Surrogate-model predictions

We ran estimated r2SCAN+rVV10 on L12 CuAu3(111) on top of tetragonal Ti3Ge(101) and found that its interfacial work of separation is 3.38 J/m^2.
When orthorhombic BaAg2(011) on top of hexagonal Ti(0001) is calculated with estimated r2SCAN+rVV10, the interfacial work of separation is 1.99 J/m^2.